Formula  Space group  Functional  Result
Ba2Ac4Ti3Be6O20  R-3  ML-r2SCAN, quasi-harmonic to first order  mean linear thermal expansion coefficient at 300 K from r2SCAN 10.2 ppm/K
TiB  Pnma  ML-r²SCAN  αV/3 at 300 K 5.8 ppm/K
Mg5SeS4  R3m  ML-r2SCAN, quasi-harmonic to first order  mean linear thermal expansion coefficient at 300 K from r2SCAN 5.7 ppm/K
Cs2K3Li4P3  P-1  ML-r2SCAN+rVV10, quasi-harmonic to first order  mean linear thermal expansion coefficient at 300 K from r2SCAN 30.0 ppm/K
Pd-Ni compound Pd3Ni13  P3m1  ML-r2SCAN, quasi-harmonic to first order  mean linear thermal expansion coefficient at 300 K from r2SCAN 12.1 ppm/K
Mg2Ge2As3P  C2  ML-r2SCAN, quasi-harmonic to first order  mean linear thermal expansion coefficient at 300 K from r2SCAN 5.3 ppm/K
Fe2Pt6Be  Fm-3m  ML-r²SCAN  αV/3 at 300 K 10.2 ppm/K
Cu-Ni-Sn compound CuNi4Sn8  I222  ML-r2SCAN, quasi-harmonic to first order  mean linear thermal expansion coefficient at 300 K from r2SCAN 15.8 ppm/K
BaSBr2F4  P-4m2  ML-r²SCAN  αV/3 at 300 K 29.7 ppm/K
Ni3Ir  I4132  ML-r2SCAN, quasi-harmonic to first order  mean linear thermal expansion coefficient at 300 K from r2SCAN 10.1 ppm/K
Ba3ZnSb2O9  P63/mmc  ML-r²SCAN  αV/3 at 300 K 12.9 ppm/K
epsilon-Fe2C  P-31m  ML-r²SCAN  αV/3 at 300 K 9.6 ppm/K
VMnAlB2  Amm2  ML-r2SCAN+rVV10  αV/3 at 300 K 7.9 ppm/K
Ba2Nb2O7 (barium niobium oxide)  Cmcm  ML-r2SCAN, quasi-harmonic to first order  mean linear thermal expansion coefficient at 300 K from r2SCAN 12.1 ppm/K
Hf-Ir-Al compound Hf2IrAl3  P2_1/m  ML-r2SCAN, quasi-harmonic to first order  mean linear thermal expansion coefficient at 300 K from r2SCAN 8.4 ppm/K
Hf10Mn2Pb3O30 (hafnium manganese lead oxide)  Pmmn  ML-r2SCAN, quasi-harmonic to first order  mean linear thermal expansion coefficient at 300 K from r2SCAN 6.3 ppm/K